A fitted model's guesses for possibly hypothetical materials (not calculations)

We ran ML-r2SCAN on AuFRbSe in Cmme, orthorhombic and found that its phonon free energy at 200 K is -13.5 meV per atom.